Output of a DFT surrogate for real and hypothetical materials

compound, symmetry, case, method, result
Ba2AuP, Fm-3m, at 300 K, ML-r2SCAN+rVV10, isotopically pure κph 1.3 W/mK
ordered CdTe0.5S0.5, I-42d, for T = 300 K, ML-r2SCAN+rVV10, isotopically pure κph 4 W/mK
CaSiO3, Pna21, for T = 300 K, ML-r2SCAN, isotopically pure κph 3 W/mK
Be2YPN4, Pmn21, -, ML-r2SCAN, mean κ_lat at 300 K with no phonon–isotope scattering (r2SCAN phonon BTE) 11 W/mK